Values estimated by a neural network for possibly hypothetical materials (not simulated directly).

[ML-r2SCAN+rVV10] hexagonal MoS2(0001) on orthorhombic Ca3SiO(110), lattice match 2 (remark: this method failed a lab check): work of separation = 0.83 J/m²
[ML-r2SCAN+rVV10] orthorhombic Sr3As4(010) on rhombohedral MgAl2Se4(0001) (remark: this method failed a lab check): work of separation = 0.26 J/m²
[ML-r2SCAN+rVV10] P63/mmc AuSn(10-11) on I213 Hg3S2Cl2(100) (remark: this method failed a lab check): work of separation = 0.95 J/m²
[ML-r2SCAN+rVV10] rhombohedral B(11-20) on cubic GaN(110) (remark: this method failed a lab check): work of separation = 2.81 J/m²
[ML-r2SCAN+rVV10] P63/mmc InGaO3(0001) on P63/mmc Zr2N2S(10-10) (remark: this method failed a lab check): work of separation = 1.46 J/m²
[ML-r2SCAN+rVV10] orthorhombic TiSi(210) on orthorhombic Sc2S3(001) (remark: this method failed a lab check): work of separation = 1.01 J/m²
[ML-r2SCAN+rVV10] cubic GeTe(111) on kesterite-type Cu2ZnSnS4(100) (remark: this method failed a lab check): work of separation = 0.65 J/m²
[ML-r2SCAN+rVV10] cubic BP(100) on orthorhombic CaSO4(010) (remark: this method failed a lab check): work of separation = 0.32 J/m²